Please note that all values here are machine-learned estimates of the indicated method's results, not actual calculations or measurements. Some random noise has been added.

The entry for a Nb–In defect pair (NbGe–InGe) in diamond-cubic germanium records the ML-DFT-HSE06 binding energy (positive if they attract) (between neutral defects) as about 0.11 eV.
For reference, the ML-r2SCAN+rVV10 relaxed film-substrate work of separation for the Nb(110)/YF3(010) junction incorporating 1.3e15 zirconium atoms per square centimetre (remark: this method failed a lab check: a work of adhesion's change between two substrates) is about 1.0 J m⁻².
The ML-DFT-HSE06 functional places the binding energy for neutral pair from neutral constituents (energy released on pairing) for a pair made of a Ba-for-Si substitution and a Mg-for-Si substitution (BaSi–MgSi) in alpha-quartz SiO2 (P3221) at 3.24 eV.
In the case of an overlayer of Al3Sc(111) on VSi-terminated V3Si(001) with an amount of hydrogen equivalent to 0.45 ML at the buried interface (remark: this method has passed no lab check, and failed one on pairs that react), the relaxed interfacial work of separation from ML-r2SCAN+rVV10 is 2.67 J m⁻².
The ML-r2SCAN+rVV10 relaxed interfacial work of separation for the Rh(001)/ZnGa2O4(001) interface after the addition of hydrogen at a coverage of 0.40 ML (remark: this method failed a lab check: a work of adhesion's change between two substrates) is about 1.24 J m⁻².
ML-DFT-HSE06 puts the E$_b$ for neutral pair from neutral constituents (> 0 is attractive) for a substitutional Ru impurity at the Si site paired with a substitutional Bi impurity at the Si site in zinc-blende SiGe (F-43m, compositionally ordered alloy) at 1.3 eV.
Within ML-DFT-HSE06, the complex binding energy (energy cost of separating the pair) for neutral pair from neutral constituents for Zn on Ca's site next to interstitial Li in CaF2 (Fm-3m) comes to about 2.0 eV.
